Machine-learning estimates, not calculations

At the ML-r2SCAN+rVV10 level, a F-43m CdSe(110)/Cc Cu2SiS3(010) stack shows an ideal work of separation (W_sep) of 0.34 J/m².
According to ML-r2SCAN+rVV10, a P-3m1 NiTe2(0001)/P63mc ZnO(0001)B stack (remark: this method failed a lab check: work of separation) has an ideal work of separation (W_sep) of 0.69 J/m².
According to ML-r2SCAN+rVV10, P63/mmc NiSb(10-10) on I41md NbP(001) has an ideal work of separation (W_sep) of 2.6 J/m².
At the ML-r2SCAN+rVV10 level, a P-4m2 InGaSb2(100) [zincblende (110)]/Fm-3m HfO2(110) stack shows an ideal work of separation (W_sep) of 0.87 J/m².
At the ML-r2SCAN+rVV10 level, a P63/mmc ZrNi3(10-11)/P213 RhSi(110) stack shows an ideal work of separation (W_sep) of 4.19 J/m².
At the ML-r2SCAN+rVV10 level, a Fm-3m Ir(110)/Fm-3m Li2Te(111) stack (remark: this method failed a lab check: work of separation) shows an ideal work of separation (W_sep) of 2.02 J/m².
According to ML-r2SCAN+rVV10, a Pnma GeS(100)/R3m ZrCl2(0001) stack has an ideal work of separation (W_sep) of 0.24 J/m².
According to ML-r2SCAN+rVV10, an I41/amd Mo2N(001)/R-3c TeO3(11-20) stack (remark: this method failed a lab check: work of separation) has an ideal work of separation (W_sep) of 4.72 J/m².
At the ML-r2SCAN+rVV10 level, a P63/mmc Nb4AlC3(0001)/I4/mmm In(101) stack shows an ideal work of separation (W_sep) of 3.16 J/m².
At the ML-r2SCAN+rVV10 level, R-3 MgPSe3(0001) on F-43m SiC(111)B shows an ideal work of separation (W_sep) of 0.66 J/m².
At the ML-r2SCAN+rVV10 level, a P6/mmm NbAu2(11-20)/Pm-3m AuZn(111) stack shows an ideal work of separation (W_sep) of 2.74 J/m².
At the ML-r2SCAN+rVV10 level, an I4/mmm Pt2Si(101)/Pnnm RuAs2(010) stack (remark: this method failed a lab check: work of separation) shows an ideal work of separation (W_sep) of 1.88 J/m².
According to ML-r2SCAN+rVV10, a Pnma Nb2C(201)/Fd-3m LiGa(100) stack has an ideal work of separation (W_sep) of 2.96 J/m².
At the ML-r2SCAN+rVV10 level, Im-3m Mo(100) on P4/mmm CuAu(101) shows an ideal work of separation (W_sep) of 3.42 J/m².
According to ML-r2SCAN+rVV10, a P4/mbm Hf3Si2(100)/Pnnm Zr2Se(110) stack has an ideal work of separation (W_sep) of 3.98 J/m².
At the ML-r2SCAN+rVV10 level, a R-3m LiPb(01-12)/Pm-3n Mo3Si(110) stack shows an ideal work of separation (W_sep) of 2.4 J/m².